# Machine-learning estimates for real and hypothetical materials (not first-principles results)

Task: estimate the ML-r2SCAN+rVV10 result for the WB (001) [I4₁/amd]/TaIrTe₄ (001) [Pmn2₁] interface (remark: this method failed a lab check).
Answer: work of separation W_sep 0.86 J/m²

Task: estimate the ML-r2SCAN+rVV10 result for P63/mmc Ta3AlC2(0001) on P212121 Ag2SiO3(010) (remark: this method failed a lab check).
Answer: work of separation W_sep 3.45 J/m²

Task: estimate the ML-r2SCAN+rVV10 result for P63/mmc Pt2B(0001) on R-3c LaAlO3(0001), fit 2 (remark: this method failed a lab check).
Answer: work of separation W_sep 1.08 J/m²

Task: estimate the ML-r2SCAN+rVV10 result for Fm-3m NbN(100) on R-3m PdCoO2(0001) (remark: this method failed a lab check).
Answer: work of separation W_sep 3.94 J/m²

Q: What does ML-r2SCAN+rVV10 give for Pm-3m HoRh(100) on P-4m2 Ga2AsP(112) [zincblende (110)] (remark: this method failed a lab check)?
A: The work of separation W_sep is 2.86 J/m².

Q: What does ML-r2SCAN+rVV10 give for the Y₂C₃ (110) [I4̄3d]/SrP (101̄0) [P6̄2m] interface (remark: this method failed a lab check)?
A: The work of separation W_sep is 1.65 J/m².

Q: What does ML-r2SCAN+rVV10 give for P63/mmc MnAs(10-10) on I41/amd Mg2NF(001) (remark: this method failed a lab check)?
A: The work of separation W_sep is 0.63 J/m².

Q: What does ML-r2SCAN+rVV10 give for the NiSi₂ (111) [Fm3̄m]/ZrGe₂ (001) [Cmcm] interface (remark: this method failed a lab check)?
A: The work of separation W_sep is 1.85 J/m².

Task: estimate the ML-r2SCAN+rVV10 result for the RbTbS₂ (101̄4) [R3̄m]/AlGaN₂ (100) [Pmc2₁] [wurtzite (11-20)] interface (remark: this method failed a lab check).
Answer: work of separation W_sep 1.03 J/m²

Q: What does ML-r2SCAN+rVV10 give for the Cu (100) [Fm3̄m]/BaSiF₆ (101̄0) [R3̄m] interface (remark: this method failed a lab check)?
A: The work of separation W_sep is 0.36 J/m².

Q: What does ML-r2SCAN+rVV10 give for the Tb (101̄1) [P6₃/mmc]/MoSe₂ (0001) [P6₃/mmc] interface, fit 2 (remark: this method failed a lab check)?
A: The work of separation W_sep is 1.43 J/m².

Task: estimate the ML-r2SCAN+rVV10 result for the NiAs (101̄0) [P6₃/mmc]/Bi₂SiO₅ (110) [Cmc2₁] interface, fit 2 (remark: this method failed a lab check).
Answer: work of separation W_sep 0.62 J/m²

Task: estimate the ML-r2SCAN+rVV10 result for the Li₂O (111) [Fm3̄m]/HfO₂ (111) [Fm3̄m] interface, fit 2 (remark: this method failed a lab check).
Answer: work of separation W_sep 0.54 J/m²

Task: estimate the ML-r2SCAN+rVV10 result for the TaMoN (001) [P4/nmm]/Co (0001) [P6₃/mmc] interface (remark: this method failed a lab check).
Answer: work of separation W_sep 2.63 J/m²

Task: estimate the ML-r2SCAN+rVV10 result for the Pt (111) [Fm3̄m]/CdZnTe₂ (001) [P4̄m2] [zincblende (100)] interface (remark: this method failed a lab check).
Answer: work of separation W_sep 1.69 J/m²

Task: estimate the ML-r2SCAN+rVV10 result for the CaSO₄ (100) [Cmcm]/WTe₂ (001) [Pmn2₁] interface (remark: this method failed a lab check).
Answer: work of separation W_sep 0.26 J/m²

Task: estimate the ML-r2SCAN+rVV10 result for Pm-3m ScPd3(110) on I-42d CuInSe2(110) (remark: this method failed a lab check).
Answer: work of separation W_sep 2.12 J/m²

Q: What does ML-r2SCAN+rVV10 give for C2/c CaAl4O7(100) on Pmc21 AlGaN2(010) [wurtzite (10-10)] (remark: this method failed a lab check)?
A: The work of separation W_sep is 1.35 J/m².

Q: What does ML-r2SCAN+rVV10 give for the ZrO₂ (111) [Fm3̄m]/CaF₂ (110) [Fm3̄m] interface (remark: this method failed a lab check)?
A: The work of separation W_sep is 0.99 J/m².

Task: estimate the ML-r2SCAN+rVV10 result for P42/mnm SnO2(110) on P63/mmc ScN(0001) (remark: this method failed a lab check).
Answer: work of separation W_sep 1.72 J/m²

Task: estimate the ML-r2SCAN+rVV10 result for the BaMoO₄ (101) [I4₁/a]/RbErS₂ (0001) [R3̄m] interface (remark: this method failed a lab check).
Answer: work of separation W_sep 0.68 J/m²

Task: estimate the ML-r2SCAN+rVV10 result for the Co (101̄0) [P6₃/mmc]/Ta₃N₅ (001) [Cmcm] interface (remark: this method failed a lab check).
Answer: work of separation W_sep 2.64 J/m²

Task: estimate the ML-r2SCAN+rVV10 result for the WC (101̄0) [P6̄m2]/Ti₅Al₂C₃ (0001) [R3̄m] interface (remark: this method failed a lab check).
Answer: work of separation W_sep 6.02 J/m²

Q: What does ML-r2SCAN+rVV10 give for the BaPdS₂ (110) [Cmcm]/4H SiC (101̄0) interface (remark: this method failed a lab check)?
A: The work of separation W_sep is 1.36 J/m².